Estimates, from a fitted model

# ML-estimated highest Γ-point phonon frequency [cm^-1]; ML-estimated shear modulus [GPa]; ML-estimated formation enthalpy [eV/atom]; ML-estimated bulk modulus K [gigapascals]
Si0.75Sn2.25Ru2, 362 74 -0.30 154
Lu3CdCl11, 309 10 -2.30 22.4
K3GdCl5.8Br0.2, 266 9 -2.41 19.2
Rb2IrBr6, 229 6.1 -1.15 14.5
Si0.948Al0.0589In0.0051O2H0.018, 1255 45 -3.09 70
Mn3Au2H24S6N12, 2809 10 -0.15 20.3
Ba11C2N10, 1550 16 -0.80 42.1
RbGa(NH2)4, 3341 14 -0.36 23.5
AgSe2Tm, 189 24 -1.34 57
EuFeGe, 243 35 -0.50 50
SrLiAs3O9, 983 36 -1.95 69
Na10Zn4O9, 584 27 -1.63 60
Gd7Se6Cl9, 263 24 -2.38 56
TlCl1.2I0.8, 218 6.6 -0.77 17.6
CaPbO3 (calcium metaplumbate), 591 58 -1.99 130
Cs3AlSe3, 353 6.7 -1.44 15.1